Surrogate-model predictions (not simulated directly)

We ran ML-r²SCAN+rVV10 on the MoSi-terminated Mo5Si3(110)–Bi(0001) interface (remark: this method failed a lab check) and found that its work of separation is 1.54 J/m².

We ran ML-r²SCAN with HSE06 band edges on interstitial O in Sm3GdO6 [Cmc21] (remark: further charges may be stable; 4f levels left out) and found that its transition level above valence band (+1/0) is 0.75 eV.